Estimated by a model fitted to DFT

With ML-estimated r²SCAN+rVV10, we obtain for P-6m2 TaN(11-20) on P63/mmc Zr(0001) a W_sep of 4.41 J m-2.